Task: estimate the ML-r2SCAN+rVV10 with HSE06 band edges result for the triclinic CaGe2O5 (010)/cubic InP (110) interface.
Answer: valence band lineup (CaGe2O5 measured from InP) -3.0 eV

Task: estimate the ML-r2SCAN+rVV10 with HSE06 band edges result for a film of Ti (0001) on β-NaFeO2-structured LiGaO2 (010).
Answer: n-type SBH 0.7 eV

Q: What does ML-r2SCAN, quasi-harmonic to first order give for orthorhombic intermetallic Y4Ni3W [Pmm2]?
A: The average linear CTE at 300 K (r2SCAN) is 10 10⁻⁶/K.

Task: estimate the ML-r2SCAN+rVV10 result for hexagonal AcBr3 (10-10) covered by tetragonal Dy2O2Te (101) (remark: this method failed a lab check).
Answer: ideal work of separation 0.4 J/m^2

Q: What does ML-r2SCAN+rVV10 give for the (111) surface of BiSc3Te6 [Fdd2]?
A: The surface energy per unit area is 0.5 J/m^2.

Task: estimate the ML-r2SCAN+rVV10 result for rhombohedral actinium fluoride (AcF2) [R3m].
Answer: me* 0.6 m0

Task: estimate the ML-r2SCAN+rVV10 result for trigonal BaMg2As2 (0001) covered by orthorhombic TlI (001) (remark: this method failed a lab check).
Answer: ideal work of separation 0.6 J/m^2

Task: estimate the ML-r2SCAN with HSE06's shift result for Si–B–O–N glass (25.9 at.% Si, 12.8 at.% B, 41.7 at.% O and 19.6 at.% N) (remark: a learned potential made the glass; this method failed a lab check).
Answer: estimated Tauc gap energy ET 5.4 eV

Q: What does ML-r²SCAN give for a-SiO2/(Sr,Ge)Ox/a-HfO2 (Sr:Ge = 50:50 in the interlayer) (remark: a learned potential made the glass; this method failed a lab check; the HfO2 is largely crystalline)?
A: The change in threshold voltage is -0.64 V.

Task: estimate the ML-r2SCAN+rVV10 result for a film of Sc (0001) on fluorite-structured NiSi2 (111) (remark: this method failed a lab check).
Answer: ideal work of separation 3.6 J/m^2

Q: What does ML-r2SCAN+rVV10 give for spinel MgIn2S4 (100) covered by cubic AuZn (110) (remark: this method failed a lab check)?
A: The ideal work of separation is 1.0 J/m^2.

Task: estimate the ML-r2SCAN+rVV10 result for a film of Pb (111) on B-type pentoxide-structured Ta2O5 (110) (remark: this method failed a lab check).
Answer: ideal work of separation 0.6 J/m^2